formula	space group	functional	current spin polarisation P [%]
CaY2Co4Ga2	P1	ML-DFT-r2SCAN	50
Hf₃Ni₂Rh	P4/mmm, no. 123	ML-DFT-r2SCAN	0
SrCrRuP6	Fm-3m	ML-DFT-r2SCAN	-33
InMn₂Co₃	Cmmm, no. 65	ML-DFT-r2SCAN	58